Estimates for ideal, clean interfaces

We ran surrogate r2SCAN+rVV10 on fcc gold(111) with a tetragonal Ta5Ge3(101) overlayer and found that its ideal work of separation (W_sep) is 2.92 J/m2.

We ran surrogate r2SCAN+rVV10 on cubic zinc diselenide (100) with a tetragonal CuAu(101) overlayer (remark: this method failed a lab check: work of separation) and found that its ideal work of separation (W_sep) is 1.08 J/m2.

We ran surrogate r2SCAN+rVV10 on rhombohedral diyttrium carbide (0001) with a CsCl-type SmRh(111) overlayer and found that its ideal work of separation (W_sep) is 2.74 J/m2.

We ran surrogate r2SCAN+rVV10 on ilmenite-type calcium stannate (10-14) with a fluorite thorium dioxide (110) overlayer and found that its ideal work of separation (W_sep) is 1.62 J/m2.

We ran surrogate r2SCAN+rVV10 on orthorhombic barium bromide (101) with a body-centered tetragonal indium(001) overlayer (remark: this method failed a lab check: work of separation) and found that its ideal work of separation (W_sep) is 0.28 J/m2.

When tetragonal silver tetrafluoroaurate (110) with a perovskite neodymium scandate (100) overlayer is calculated with surrogate r2SCAN+rVV10, the ideal work of separation (W_sep) is 1.81 J/m2.

When P-4m2 Si3Ge(112) [diamond structure (110)] on Pbca ZnAs(010) is calculated with surrogate r2SCAN+rVV10, the ideal work of separation (W_sep) is 1.97 J/m2.

When tetragonal Ga2AsP(112) [zincblende (110)] with a hexagonal Hf5Al3N(10-10) overlayer is calculated with surrogate r2SCAN+rVV10 (remark: this method failed a lab check: work of separation), the ideal work of separation (W_sep) is 2.12 J/m2.

We ran surrogate r2SCAN+rVV10 on half-Heusler HoAuSn(110) with a tetragonal Ti5Se4(100) overlayer (remark: this method failed a lab check: work of separation) and found that its ideal work of separation (W_sep) is 1.41 J/m2.

We ran surrogate r2SCAN+rVV10 on R-3m KDyS2(0001) on Imma Ca3GeO(110) and found that its ideal work of separation (W_sep) is 0.41 J/m2.

When lead(111)/Ca-terminated calcium titanate (010) is calculated with surrogate r2SCAN+rVV10 (remark: this method failed a lab check: a work of adhesion's change between two substrates), the separation work is 0.45 J/m2.

We ran surrogate r2SCAN+rVV10 on monoclinic zirconium tritelluride (001) with a tetragonal CuAu(110) overlayer and found that its ideal work of separation (W_sep) is 1.06 J/m2.